Estimates for ideal, clean interfaces

## KCl(100) on ZnRh2O4(100)
ML-estimated r²SCAN+rVV10 results
work of separation: 0.96 J/m²

## TiAlN2(001) [rock salt (100)] on BiInO3(110)
ML-estimated r²SCAN+rVV10 results
remark: this method failed a lab check: work of separation
work of separation: 1.67 J/m²

## NiSi2(110) on KMgH3(100)
ML-estimated r²SCAN+rVV10 results
remark: this method failed a lab check: work of separation
work of separation: 0.65 J/m²

## YZn(111) on Rh(100)
ML-estimated r²SCAN+rVV10 results
work of separation: 4.39 J/m²

## Ti2AlN(0001) on TaSe3(10-1)
ML-estimated r²SCAN+rVV10 results
work of separation: 2.62 J/m²

## Mg(0001) on BiOBr(001)
ML-estimated r²SCAN+rVV10 results
remark: this method failed a lab check: work of separation
work of separation: 0.26 J/m²

## Fm-3m DyH2(110) on Pna21 CdP2(100)
ML-estimated r²SCAN+rVV10 results
remark: this method failed a lab check: work of separation
work of separation: 1.2 J/m²

## LiTaO3(10−10) covered by Ca(111)
ML-estimated r²SCAN+rVV10 results
remark: this method failed a lab check: a work of adhesion's change between two substrates
work of separation: 1.53 J/m²

## HgIn(01-12) on YbHg(100)
ML-estimated r²SCAN+rVV10 results
work of separation: 2.14 J/m²

## CoF2(100) on SrTa2O6(100)
ML-estimated r²SCAN+rVV10 results
work of separation: 1.2 J/m²

## Bi2O2Se(112) on BaMoO4(101)
ML-estimated r²SCAN+rVV10 results
work of separation: 0.64 J/m²

## K2SnCl6(111) on CaF2(111)
ML-estimated r²SCAN+rVV10 results
work of separation: 0.35 J/m²

## MnIr(112) on Ca2Nb2O7(110)
ML-estimated r²SCAN+rVV10 results
remark: this method failed a lab check: work of separation
work of separation: 1.37 J/m²

## ZrSiS(001) on TiS3(001)
ML-estimated r²SCAN+rVV10 results
remark: this method failed a lab check: work of separation
work of separation: 0.32 J/m²

## Ti5Si4(101) on Sn(100)
ML-estimated r²SCAN+rVV10 results
work of separation: 2.13 J/m²

## YB2(10-10) on YOF(01-12)
ML-estimated r²SCAN+rVV10 results
remark: this method failed a lab check: work of separation
work of separation: 2.23 J/m²

## ZnSnAs2(110) on Bi2OS2(001)
ML-estimated r²SCAN+rVV10 results
work of separation: 0.39 J/m²

## Zr5Te4(110) on HfTe3(001)
ML-estimated r²SCAN+rVV10 results
work of separation: 0.82 J/m²

## Ta2C(0001) on Sr3V2O8(01-15)
ML-estimated r²SCAN+rVV10 results
remark: this method failed a lab check: work of separation
work of separation: 1.95 J/m²

## Ni2Si(100) covered by Os(0001)
ML-estimated r²SCAN+rVV10 results
remark: this method has passed no lab check, and failed one on pairs that react
work of separation: 4.42 J/m²

## InP(110) on Na2S(111)
ML-estimated r²SCAN+rVV10 results
work of separation: 0.35 J/m²

## RbBr(100) on ZnSe(100)
ML-estimated r²SCAN+rVV10 results
work of separation: 0.32 J/m²

## IrO2(110) on Rb2TeCl6(100)
ML-estimated r²SCAN+rVV10 results
remark: this method failed a lab check: work of separation
work of separation: 0.59 J/m²

## NaN3(01-12) on BaI2(101)
ML-estimated r²SCAN+rVV10 results
work of separation: 0.4 J/m²